- La2NiGe (space group R3m): ML-r2SCAN+rVV10 bulk modulus 43 GPa
- Ta2Ir (space group I4/mmm): ML-r²SCAN bulk modulus 262 GPa
- ZrCaSi (space group P63/mmc, no. 194): ML-PBEsol bulk modulus 71 GPa
- TmLiSe2 (space group P-421m, no. 113): ML-r2SCAN+rVV10 bulk modulus 52 GPa
- La2CdIn (space group P4/mmm, no. 123): ML-r²SCAN bulk modulus 48 GPa
- Y5SnBi4As4S4 (space group P63/mmc, no. 194): ML-r²SCAN bulk modulus 53 GPa
- ZrScV6N7 (space group Fm-3m, no. 225): ML-r2SCAN+rVV10 bulk modulus 258 GPa
- Ti8GaGe2 (space group C2/m, no. 12): ML-r²SCAN bulk modulus 121 GPa